ML-r2SCAN gives a neutral O vacancy in LiNi12O13 (R-3) (O-rich) an energy of formation of 3.10 eV.
ML-r2SCAN predicts that a neutral O vacancy in HfSiNi4O8 (Imma) (O-rich) has an energy of formation of 5.00 eV.
ML-r2SCAN gives a neutral vacancy on the Ba sublattice (VBa) in Ba₂Fe₆MgO₁₂ (R3̄, no. 148) (Ba-rich chemical potentials) an energy of formation of 8.43 eV.
ML-r2SCAN predicts that a neutral vacancy on the Ir sublattice (VIr) in BaIr₉Ni₂ (P6/mmm, no. 191) (Ir-rich chemical potentials) has an energy of formation of 0.77 eV.
ML-r2SCAN predicts that a neutral vacancy on the Si sublattice (VSi) in Cu₄Hf₃Si₂ (P6̄2m, no. 189) (Si-rich chemical potentials) has an energy of formation of 3.36 eV.
ML-r2SCAN+rVV10 gives a neutral S vacancy in Ge3S5 (C2/m) (S-rich) an energy of formation of 0.95 eV.
ML-r2SCAN+rVV10 gives a neutral O vacancy in Ag2Nb4O11 (C2/m) (O-rich) an energy of formation of 3.79 eV.
ML-r2SCAN+rVV10 predicts that a neutral Cu vacancy in BaCuCrSe3 (Pccm) (Cu-rich) has an energy of formation of 0.31 eV.
ML-r2SCAN predicts that a neutral Ga vacancy in InZrAgGa (F-43m) (Ga-rich) has an energy of formation of 1.15 eV.
ML-r2SCAN predicts that a neutral O vacancy in KPaO3 (Pm-3m) (O-rich) has an energy of formation of 6.45 eV.
ML-r2SCAN predicts that a neutral As vacancy in NaGdAs2O7 (C2) (As-rich) has an energy of formation of 8.69 eV.
ML-r2SCAN gives a neutral vacancy on the Al sublattice (VAl) in Al₄C₄Dy (P3̄m1, no. 164) (Al-rich chemical potentials) an energy of formation of 3.44 eV.
ML-r2SCAN gives a neutral vacancy on the Ga sublattice (VGa) in GaNi (Pm3̄m, no. 221) (Ga-rich chemical potentials) an energy of formation of 0.60 eV.
ML-r2SCAN+rVV10 predicts that a neutral vacancy on the In sublattice (VIn) in BaCl₈In₂Th (Pmmm, no. 47) (In-rich chemical potentials) has an energy of formation of 1.03 eV.
ML-r2SCAN gives a neutral vacancy on the Cu sublattice (VCu) in Cu₂Pt₃Sm (P6/mmm, no. 191) (Cu-rich chemical potentials) an energy of formation of 0.95 eV.
ML-r2SCAN gives a neutral vacancy on the Ba sublattice (VBa) in Ac₆BaO₁₅ (I4₁md, no. 109) (Ba-rich chemical potentials) an energy of formation of 7.92 eV.
ML-r2SCAN gives a neutral vacancy on the W sublattice (VW) in C₅CrTa₅W (I4mm, no. 107) (W-rich chemical potentials) an energy of formation of 1.61 eV.
ML-r2SCAN predicts that a neutral N vacancy in CaVN2 (R-3m) (N-rich) has an energy of formation of 1.52 eV.
ML-r2SCAN+rVV10 predicts that a neutral vacancy on the Bi sublattice (VBi) in Bi₃S₂Se₂ (C2/m, no. 12) (Bi-rich chemical potentials) has an energy of formation of -0.78 eV.
ML-r2SCAN predicts that a neutral Ta vacancy in Ta9VO25 (I-4) (Ta-rich) has an energy of formation of 15.26 eV.
ML-r2SCAN predicts that a neutral O vacancy in HfO2 (P21/c) (O-rich) has an energy of formation of 6.73 eV.
ML-r2SCAN gives a neutral vacancy on the S sublattice (VS) in B₂S₃Si (P6̄, no. 174) (S-rich chemical potentials) an energy of formation of 3.38 eV.
ML-r2SCAN predicts that a neutral vacancy on the N sublattice (VN) in N₂SrZr (R3̄m, no. 166) (N-rich chemical potentials) has an energy of formation of 2.59 eV.
ML-r2SCANh gives a neutral vacancy on the O sublattice (VO) in Lu₂O₁₂Ti₃Y₂ (P2/m, no. 10) (O-rich chemical potentials) an energy of formation of 5.70 eV.
ML-r2SCAN gives a neutral Ni vacancy in La4NiSb2Se10 (Pbcm) (Ni-rich) an energy of formation of 0.62 eV.
ML-r2SCAN predicts that a neutral vacancy on the O sublattice (VO) in Ga₂O₈Pt₃Ti (R3̄m, no. 166) (O-rich chemical potentials) has an energy of formation of 3.07 eV.
ML-r2SCAN gives a neutral vacancy on the Nb sublattice (VNb) in BaNb₁₅ (Cmmm, no. 65) (Nb-rich chemical potentials) an energy of formation of 2.01 eV.
ML-r2SCAN predicts that a neutral Si vacancy in VSi (R-3m) (Si-rich) has an energy of formation of 1.89 eV.
ML-r2SCAN+rVV10 gives a neutral vacancy on the Sc sublattice (VSc) in EuPSc (P4/nmm, no. 129) (Sc-rich chemical potentials) an energy of formation of 2.06 eV.
ML-r2SCAN gives a neutral N vacancy in ScWMoN4 (Pmn21) (N-rich) an energy of formation of 1.76 eV.
ML-r2SCAN+rVV10 predicts that a neutral vacancy on the Sn sublattice (VSn) in Ca₂O₁₁Sn₆Zn (Pcca, no. 54) (Sn-rich chemical potentials) has an energy of formation of 3.55 eV.
ML-r2SCAN predicts that a neutral Ag vacancy in Ca40Ga4Ag6Rh15 (P4bm) (Ag-rich) has an energy of formation of 0.49 eV.